# Values estimated by a neural network for known or invented materials (not simulated directly)

## TaCoRhGa [I-4m2]
ML-r2SCAN meta-GGA results
elastic constant C13: 183 GPa